# Machine-learning estimates for materials that may not exist (not simulated directly)

formula & method & remark & E-modulus [GPa] \\
\hline
amorphous Zn50Si38Se12 oxide & ML-r2SCAN+rVV10 & a learned potential made the glass & 69 \\
glassy Te0.6Ga0.22Si0.18 & ML-r2SCAN+rVV10 & a learned potential made the glass & 23.7 \\
melt-quenched amorphous Ir0.52Cu0.25P0.23 & ML-r²SCAN & a learned potential made the glass; the modulus is about 15% above a fully relaxed glass's & 135 \\
amorphous Pb39Si19Se42 & ML-r2SCAN+rVV10 & a learned potential made the glass & 23.4 \\
glassy Hf0.8Si0.2Ox & ML-r2SCAN+rVV10 & a learned potential made the glass & 130 \\
glassy silicon zirconium oxynitride (Zr/(Si+Zr) = 0.21, N/(N+O) = 0.44) & ML-r2SCAN+rVV10 & a learned potential made the glass & 138 \\
glassy Si0.97Mg0.03O1.97 & ML-r2SCAN+rVV10 & a learned potential made the glass & 70 \\
amorphous Fe66Co22P8B4 & ML-r²SCAN & a learned potential made the glass; the modulus is about 15% above a fully relaxed glass's & 151 \\
amorphous La45Al45Ca10 oxide & ML-r2SCAN+rVV10 & a learned potential made the glass & 90 \\
glassy Si0.91Bi0.06Y0.03O1.96 & ML-r2SCAN+rVV10 & a learned potential made the glass & 63 \\
amorphous W88Ta12 oxide & ML-r2SCAN+rVV10 & a learned potential made the glass & 42.1 \\
glassy W0.57Si0.43O2.57 & ML-r2SCAN+rVV10 & a learned potential made the glass & 42.1 \\
glassy yttrium lanthanum oxynitride (La/(Y+La) = 0.44, N/(N+O) = 0.32) & ML-r2SCAN+rVV10 & a learned potential made the glass & 83 \\
amorphous Zr55Bi32Hf13 oxide & ML-r2SCAN+rVV10 & a learned potential made the glass & 98 \\
glassy As0.46Se0.3Si0.24 & ML-r2SCAN+rVV10 & a learned potential made the glass & 23.0 \\
glassy silicon aluminum oxynitride (Al/(Si+Al) = 0.33, N/(N+O) = 0.47) & ML-r2SCAN+rVV10 & a learned potential made the glass & 170 \\